Estimates, from a fitted model

For each compound: ML-estimated nanoindentation hardness [gigapascals]; ML-estimated Debye θ [K]; ML-estimated modulus of elasticity [GPa]; ML-estimated bulk modulus [GPa]; ML-estimated thermal conductivity [W/(cm K)]
In1 Mn2 Ni4 Si1: 3.71 311 124 140 0.264
Ag1 Ge2 P3 (Cc): 6.2 342 97 80 0.0350
Ag1 Lu1 S2: 1.83 213 65 66 0.0124
Nb1.94Pt2.06: 4.58 361 325 250 0.444
Co1 Cr1 Mn1 Ni1 Ta1: 5.4 342 224 180 0.133
SbAu: 1.45 151 52 68 0.270
H1 Pt1 Se2: 1.57 175 40.1 33 0.0420
Ge2 Mn1: 4.69 390 151 90 0.106
Cu11 Mn3: 2.67 330 131 120 0.62
P1 Se4 V1: 2.47 194 38.2 27 0.0263
Eu0.96Ce0.04Ni3 (Pm-3m): 3.41 276 119 110 0.107
Al1 Fe2 Hf1: 8.9 434 249 170 0.145
Ta0.4V0.6C (Fm-3m): 33.2 730 489 310 0.266
Al1 Ca2 O6 Sb1: 12.1 664 265 180 0.0427
Hf0.94Zr0.06Be12: 12.7 847 306 130 0.498
PrDy2Si2: 4.41 295 117 71 0.062
Ti2Fe: 5.1 432 123 140 0.197
As8 Nb7 Ru6: 7.7 329 219 190 0.0476
Ru2 Sb9: 3.95 272 125 90 0.0287
SbPO: 3.82 253 45.4 24 0.051
Cs4 O17 S5: 1.28 195 19.3 17 0.0130
B3 Sn1: 15.0 595 231 130 0.327
SrCe2SeO6: 5.2 345 102 80 0.0170
Cr12 Se1: 7.1 503 228 150 0.085